Output of a DFT surrogate

InxGa1−xSb (x = 0.5)/In0.375Al0.3125Ga0.3125Sb heterostructure on InAs0.8125Sb0.1875(110) by ML-HSE06+SOC (remark: this method failed a lab check) => conduction band offset ΔEc (positive if lower in In0.5Ga0.5Sb) 0.29 eV
InxGa1−xAs (x = 0.5)/ZnS1−xSex (x = 0.75) heterostructure on InP(110) by ML-HSE06+SOC (remark: this method failed a lab check) => conduction band offset ΔEc (positive if lower in In0.5Ga0.5As) 0.33 eV
InxGa1−xAs (x = 0.9375)/InxGa1−xP (x = 0.6875) heterostructure on Zn0.375Cd0.625Se(001) by ML-HSE06+SOC (remark: this method failed a lab check) => conduction band offset ΔEc (positive if lower in In0.9375Ga0.0625As) 0.54 eV
GaN/In0.0625Al0.625Ga0.3125N heterostructure on In0.125Ga0.875N(10−10) by ML-HSE06+SOC (remark: this method failed a lab check) => conduction band offset ΔEc (positive if lower in GaN) 0.45 eV
In0.1875Ga0.8125As0.6875Sb0.3125/MgS heterostructure on InP(001) by ML-HSE06+SOC (remark: this method failed a lab check) => conduction band offset ΔEc (positive if lower in In0.1875Ga0.8125As0.6875Sb0.3125) 0.89 eV
InxAl1−xP (x = 0.75)/Hg0.125Zn0.6875Cd0.1875Se heterostructure on InP(001) by ML-HSE06+SOC (remark: this method failed a lab check) => conduction band offset ΔEc (positive if lower in In0.75Al0.25P) -0.43 eV
Si0.78125Ge0.21875/AlAs on AlAs(001) by ML-HSE06+SOC (remark: this method failed a lab check) => conduction band offset ΔEc (positive if lower in Si0.78125Ge0.21875) 0.47 eV
Si1−xGex (x = 0.53125)/Co heterostructure on Ge(110) by ML-HSE06+SOC (remark: this method failed a lab check) => conduction band offset ΔEc (positive if lower in Si0.46875Ge0.53125) 0.19 eV